Approximate values from a learned model for possibly hypothetical materials (not simulated directly).

With ML-r2SCAN+rVV10, we obtain for a film of YCuS2 (100) on DyNiSb (110) (remark: this method failed a lab check) a work of separation (WoS) of 1.17 J m⁻².

Calculations on Ca2Rh5Al5 (space group Pmmm) with ML-DFT (r2SCAN) yield an estimated band gap of 0.00 eV.

With ML-r2SCAN+rVV10, we obtain for a film of MgF2 (110) on SnF4 (001) (remark: this method failed a lab check) a work of separation (WoS) of 0.40 J m⁻².

Calculations on I4/mmm In(101) on Immm Rb2PtS2(011) with ML-r2SCAN+rVV10 with HSE06 band edges (remark: this method failed a lab check) yield an n-SBH of 1.04 eV.

Calculations on CdSiO3 (space group P63/mmc) with ML-DFT (r2SCAN) yield a formation energy per atom of -2.16 eV per atom.

With ML-DFT (r2SCAN), we obtain for HfNb6Mo5 (space group P-3m1, trigonal) a ħω_p of 5.96 eV.

With ML-r2SCAN with HSE06 band edges, we obtain for a native iron interstitial in CaFe4S7 (space group Pmn21, orthorhombic) (in the growth that favours it most) (remark: further charges may be stable) an E_form (EF at midgap) of 0.90 eV.

With ML-DFT (r2SCAN), we obtain for Y2ZrInC (space group P-1, triclinic) (remark: without LO-TO splitting) a highest phonon wavenumber at q = 0 (without LO–TO splitting) of 506 cm-1.

With ML-r2SCAN+rVV10 with HSE06 band edges, we obtain for R-3c Ga2O3(0001) on Pm-3m SrTiO3(110), fit 4 a valence-band offset (film minus the substrate) of -0.46 eV.

With ML-DFT (r2SCAN), we obtain for the TiNiSc6 (100) surface (space group P4/mmm, tetragonal) a surface formation energy of 1.27 J m⁻².

With ML-r2SCAN+rVV10 with HSE06 band edges, we obtain for a film of NbC (100) on CoCr2O4 (100) (remark: this method failed a lab check) an n-SBH of 1.89 eV.

Calculations on Nb4N5 on AlSb (001) with ML-r2SCAN with HSE06 band edges (remark: this method failed a lab check) yield an n-SBH of 1.12 eV.

Calculations on amorphous Mo81Ni10C9 with ML-DFT (r2SCAN) (remark: a learned potential made the glass; the modulus is about 15% above a fully relaxed glass's) yield an elastic modulus (E) of 180 GPa.

Calculations on Pd5PbSb (space group P4/mmm, tetragonal) with ML-DFT (r2SCAN) yield a shear modulus of 36.9 GPa.

Calculations on BaSr3Y6Sc2Te16 (space group Pba2, orthorhombic) with ML-DFT (r2SCAN) (remark: without LO-TO splitting) yield a highest phonon wavenumber at q = 0 (without LO–TO splitting) of 224 cm-1.

Calculations on ZnB3W2Se8 (space group R3m, rhombohedral) (temperature: 300) with ML-r2SCAN+rVV10 yield an isotopically pure average lattice thermal conductivity at 300 K (r2SCAN, BTE) of 17.8 W/(m·K).

With ML-r2SCAN+rVV10 with HSE06 band edges, we obtain for a film of Sr3SnO (110) on Cu2ZnSiS4 (010) (remark: this method failed a lab check) an n-SBH of 0.52 eV.

Calculations on the InAlSb (31.25% In)/In0.6875Al0.3125As0.1875Sb0.8125 heterojunction, strained to GaSb (110) with ML-HSE06 + spin-orbit coupling (remark: this method failed a lab check) yield a valence-band offset (first layer minus the second layer) of -0.12 eV.

Calculations on Ti6CoTe (space group Cmcm, orthorhombic) with ML-DFT-PBEsol yield an estimated band gap of 0.00 eV.

With ML-DFT (r2SCAN), we obtain for IrLa11Pd (space group P6/mmm, hexagonal) a ħω_p of 2.27 eV.

Calculations on amorphous Sn71Zr29 oxide with ML-r2SCAN+rVV10 (remark: a learned potential made the glass) yield a ρ of 6.22 g/cm^3.

With ML-hybrid DFT (HSE06), we obtain for the KCa10Gd6S12O16 (001) surface (space group P-1, triclinic) (from the bulk band edges) an ionisation energy of 4.32 eV.

With ML-r2SCAN+rVV10, we obtain for amorphous Ge28P9Se40Te23 (remark: a learned potential made the glass) an elastic modulus (E) of 19.3 GPa.

Calculations on Al-B-O glass (cation ratio Al:B = 92:8) with ML-r2SCAN+rVV10 (remark: a learned potential made the glass) yield an elastic modulus (E) of 157 GPa.